Estimates, from a fitted model

For each compound: ML-estimated bulk modulus [GPa]; ML-estimated thermal conductivity [W m⁻¹ K⁻¹]; ML-estimated Debye temperature Θ_D [K]; ML-estimated fusion temperature [K]; ML-estimated volume per atom [Å³]
Y0.992La0.008As0.98P0.02O4, 142, 9, 489, 1892, 13.0
CeSn, 58, 5.2, 210, 1753, 30
Zr2TiS, 125, 12, 336, 1886, 18.6
SrFe1.31Ni0.69N2, 96, 4.6, 383, 1577, 14.2
NaCaAs3O9, 65, 2.5, 399, 1201, 13.4
Cs2Te3, 13.5, 0.59, 122, 761, 45
Co4Os, 227, 32, 412, 1664, 11.7
Cr2Ni3Si5, 173, 6.7, 551, 1378, 12.2
VTe0.6S0.4, 82, 2.8, 287, 1691, 18.2
KEuO2, 81, 4.2, 337, 1907, 16.8
RbNbH6 [R-3], 16.8, 2.6, 247, 639, 12.9
Cs5Sn4Br13, 16.1, 0.52, 135, 751, 39
Ho5.9Er0.1Mn23, 88, 4.2, 324, 1468, 16.1
Sr2La2Y4Te3Se8, 52, 1.1, 223, 1744, 29
OI, 14.6, 2.2, 148, 456, 24
Ga3Br7, 11.1, 1.5, 126, 467, 32